Surrogate-model predictions

TiO2(110) (P42/mnm) covered by monoclinic Lu2SiO5(10-1) by ML-estimated r2SCAN+rVV10 => work of separation 1.02 J/m2
orthorhombic Ta3S2(010) covered by monoclinic Pt5Se4(001) by ML-estimated r2SCAN+rVV10 => work of separation 0.46 J/m2
I4/mmm SrGa4(103) on P4/nbm BaAl2Te4(100) by ML-estimated r2SCAN+rVV10 (remark: this method failed a lab check: work of separation) => work of separation 0.45 J/m2
cubic ZrB12(110) covered by cubic AuZn(100) by ML-estimated r2SCAN+rVV10 => work of separation 3.04 J/m2
tetragonal MoO2(101) covered by trigonal Sb2Te(0001) by ML-estimated r2SCAN+rVV10 => work of separation 0.75 J/m2
cubic K2Te(110) covered by monoclinic LaTaO4(100) by ML-estimated r2SCAN+rVV10 => work of separation 0.79 J/m2
orthorhombic SrY2O4(100) covered by orthorhombic Ca2SnO4(010) by ML-estimated r2SCAN+rVV10 => work of separation 1.77 J/m2
rhombohedral CaCN2(11-20) covered by W(100) (Im-3m) by ML-estimated r2SCAN+rVV10 (remark: this method failed a lab check: work of separation) => work of separation 1.84 J/m2
I41/amd MoB(001) on P-3m1 Ni2In3(01-11) by ML-estimated r2SCAN+rVV10 => work of separation 2.6 J/m2
cubic YIr2(100) covered by rhombohedral NiS(11-20) by ML-estimated r2SCAN+rVV10 => work of separation 3.25 J/m2
cubic AlP(110) covered by tetragonal ZnSnP2(100) by ML-estimated r2SCAN+rVV10 => work of separation 1.1 J/m2
cubic IrAs3(110) covered by tetragonal AlInAs2(112) [zincblende (110)] by ML-estimated r2SCAN+rVV10 => work of separation 1.34 J/m2